manganese orthogermanate (P4$_{3}$22), (110) slab by ML-r²SCAN+U => IP 4.78 eV
Mg$_{3}$Nb$_{4}$O$_{12}$F$_{2}$ (C2/c), (100) slab by ML-r2SCAN => IP 8.08 eV
Sr$_{2}$Al$_{2}$O$_{5}$ (Ima2), (011) slab by ML-r2SCAN => IP 4.28 eV
Ga$_{4}$GeO$_{8}$ (C2/m), (20-1) slab by ML-r2SCAN => IP 8.31 eV
Mn$_{7}$BGa$_{16}$Se$_{32}$ (C2/m), (001) slab by ML-r²SCAN+rVV10 => IP 5.08 eV
Pd$_{2}$Y$_{2}$O$_{7}$ (C2/m), (100) slab by ML-r2SCAN => IP 5.75 eV
BBO (Pbcn), (001) slab by ML-r²SCAN+rVV10 => IP 5.78 eV
orthorhombic VGaMgO4(001) (Imma) by ML-r²SCAN+U => IP 5.10 eV
RbTlY$_{2}$S$_{4}$ (P-6m2), (21-31) slab by ML-r²SCAN+rVV10 => IP 4.66 eV
In$_{2}$AlAsP$_{2}$ (C2), (001) slab by ML-r2SCAN => IP 5.18 eV
HgInPSe (R3m), (11-20) surface by ML-r²SCAN+rVV10 => IP 5.52 eV
hafnium(IV) nitride (Cmcm), (130) slab by ML-r2SCAN => IP 4.09 eV
sulfuryl fluoride (P2$_{1}$/c), (100) slab by ML-r²SCAN+rVV10 => IP 9.22 eV
SrMgAlPN$_{4}$ (Pc), (010) slab by ML-r2SCAN => IP 3.58 eV
FrMg$_{4}$Sb$_{3}$ (Immm), (110) slab by ML-r²SCAN+rVV10 => IP 3.72 eV
Sr3Sm4Ho2Ni3Se15 (Pm), (010) surface by ML-r2SCAN (remark: 4f levels left out) => IP 5.03 eV
selenium dioxide (Pbca), (001) slab by ML-r²SCAN+D4 => IP 6.96 eV
NdBa$_{2}$SbO$_{6}$ (Cc), (111) slab by ML-r2SCAN (remark: 4f levels left out) => IP 4.71 eV
YBi$_{2}$O$_{4}$I (P4/mmm), (001) slab by ML-r²SCAN+rVV10 => IP 6.76 eV
Lu$_{6}$WO$_{12}$ (R-3), (10-14) slab by ML-r2SCAN => IP 5.57 eV
SeO3 (Pbcn), (111) surface by ML-r2SCAN => IP 9.06 eV
LiSrIrF$_{6}$ (P312), (10-11) slab by ML-r2SCAN => IP 5.18 eV
WSeO6 (R-3), (10-11) surface by ML-r2SCAN => IP 7.81 eV
Ba$_{3}$P$_{2}$Se$_{8}$ (P2$_{1}$/c), (021) slab by ML-r²SCAN+rVV10 => IP 4.92 eV
SrH$_{16}$C$_{14}$N$_{4}$O$_{2}$ (P2$_{1}$/c), (110) slab by ML-r²SCAN+rVV10 => IP 5.58 eV
Mg3B11As6 (P21), (11-1) surface by ML-r2SCAN => IP 4.55 eV
Y$_{2}$MgHf$_{6}$O$_{16}$ (R-3), (01-12) slab by ML-r2SCAN => IP 6.37 eV
CALYO (Aem2), (100) slab by ML-r2SCAN => IP 4.71 eV
copper(II) nitrate (P4$_{1}$2$_{1}$2), (110) slab by ML-r²SCAN+U+rVV10 => IP 7.97 eV
Ag$_{2}$HgSiSe$_{4}$ (Pc), (010) slab by ML-r2SCAN => IP 5.71 eV
Sr$_{3}$Ca$_{3}$Fe$_{4}$N$_{8}$ (P-1), (-111) slab by ML-r²SCAN+rVV10 => IP 2.60 eV
Pr$_{8}$SiGe$_{3}$Se$_{6}$O$_{14}$ (P31m), (2-1-12) slab by ML-r²SCAN+rVV10 (remark: 4f levels left out) => IP 5.10 eV